# Surrogate-model predictions for materials that may not exist

[ML-r²SCAN+rVV10] bilayer PtTe2Br2 (remark: this method failed a lab check): ideal work of separation = 0.286 J/m2
[ML-r²SCAN+rVV10] ScAgSn2S6 homobilayer (remark: this method failed a lab check): ideal work of separation = 0.294 J/m2
[ML-r²SCAN+rVV10] AgBiP2S6 homobilayer (remark: this method failed a lab check): ideal work of separation = 0.267 J/m2
[ML-r²SCAN+rVV10] Th2AsTe2 homobilayer (remark: this method failed a lab check): ideal work of separation = 0.271 J/m2